Estimated by a model fitted to DFT

{"formula": "I4/mmm SrGa4(112) on P-6m2 MoP(0001)", "xc": "estimated r2SCAN+rVV10", "work of interfacial separation [J m-2]": 3.19}
{"formula": "Pt₆Si₅(001) deposited on LaCu₂(101̄1)", "xc": "estimated r2SCAN+rVV10", "work of interfacial separation [J m-2]": 2.78}
{"formula": "titanium(101̄1) deposited on silver(100)", "xc": "estimated r2SCAN+rVV10", "work of interfacial separation [J m-2]": 3.03}
{"formula": "sodium yttrium sulfide (0001) deposited on Ba₂ZnN₂(110)", "xc": "estimated r2SCAN+rVV10", "work of interfacial separation [J m-2]": 0.61}
{"formula": "Ti₅Al₂C₃(0001) deposited on thorium mononitride (100)", "xc": "estimated r2SCAN+rVV10", "work of interfacial separation [J m-2]": 2.28}
{"formula": "Be(0001) on YF3(010) (β-YF3 structure)", "xc": "estimated r2SCAN+rVV10", "remark": "this method failed a lab check: a work of adhesion's change between two substrates", "work of separation (WoS) [J m-2]": 0.31}
{"formula": "RbSmS₂(0001) deposited on copper(I) bromide (111)A", "xc": "estimated r2SCAN+rVV10", "work of interfacial separation [J m-2]": 0.45}
{"formula": "AuZn(100) deposited on titanium monoboride (001)", "xc": "estimated r2SCAN+rVV10", "work of interfacial separation [J m-2]": 3.72}
{"formula": "titanium monosilicide (001) deposited on Mn₃Ga(001)", "xc": "estimated r2SCAN+rVV10", "work of interfacial separation [J m-2]": 3.15}
{"formula": "NiMnSb(110) deposited on copper gallium sulfide (110)", "xc": "estimated r2SCAN+rVV10", "remark": "this method failed a lab check: work of separation", "work of interfacial separation [J m-2]": 1.12}
{"formula": "I4/mcm Mo5Si3(101) on F-43m ScNiSb(110)", "xc": "estimated r2SCAN+rVV10", "remark": "this method failed a lab check: work of separation", "work of interfacial separation [J m-2]": 2.64}
{"formula": "calcium(111)/tantalum nitride (112̄0) (ε-TaN type) stack", "xc": "estimated r2SCAN+rVV10", "remark": "this method has passed no lab check, and failed one on pairs that react", "work of separation (WoS) [J m-2]": 2.22}
{"formula": "Ca₂PI(101̄4) deposited on zinc rhodium oxide (100)", "xc": "estimated r2SCAN+rVV10", "work of interfacial separation [J m-2]": 2.23}
{"formula": "lanthanum vanadate (001) deposited on BaMg₂P₂(0001)", "xc": "estimated r2SCAN+rVV10", "work of interfacial separation [J m-2]": 0.8}
{"formula": "tantalum nitride (101̄0) [P6̄m2] deposited on silica(100) [P4₁2₁2]", "xc": "estimated r2SCAN+rVV10", "remark": "this method failed a lab check: work of separation", "work of interfacial separation [J m-2]": 1.93}
{"formula": "nickel diantimonide (010) deposited on zirconium monosulfide (001)", "xc": "estimated r2SCAN+rVV10", "work of interfacial separation [J m-2]": 0.59}
{"formula": "bcc tungsten(100) deposited on rhombohedral molybdenum disulfide (0001)", "xc": "estimated r2SCAN+rVV10", "remark": "this method failed a lab check: work of separation", "work of interfacial separation [J m-2]": 2}
{"formula": "PtIn₂(111) deposited on CaIn₂P₂(0001)", "xc": "estimated r2SCAN+rVV10", "remark": "this method failed a lab check: work of separation", "work of interfacial separation [J m-2]": 1.76}
{"formula": "cuprous oxide (111) deposited on gallium(II) sulfide (0001)", "xc": "estimated r2SCAN+rVV10", "work of interfacial separation [J m-2]": 0.59}
{"formula": "YZn(110) deposited on zirconium trisulfide (001)", "xc": "estimated r2SCAN+rVV10", "remark": "this method failed a lab check: work of separation", "work of interfacial separation [J m-2]": 2.36}
{"formula": "Pm-3m RuAl(110) on P6/mmm ZrB2(0001)", "xc": "estimated r2SCAN+rVV10", "work of interfacial separation [J m-2]": 4.96}
{"formula": "tin(100)/orthorhombic perovskite-type lanthanum scandate (010) stack", "xc": "estimated r2SCAN+rVV10", "remark": "this method failed a lab check: a work of adhesion's change between two substrates", "work of separation (WoS) [J m-2]": 1.12}
{"formula": "Pm-3m YPt3(111) on P21/c MoO2(10-1)", "xc": "estimated r2SCAN+rVV10", "work of interfacial separation [J m-2]": 1.59}
{"formula": "ditantalum nitride (101̄0) deposited on ZrW₂(110)", "xc": "estimated r2SCAN+rVV10", "work of interfacial separation [J m-2]": 4.79}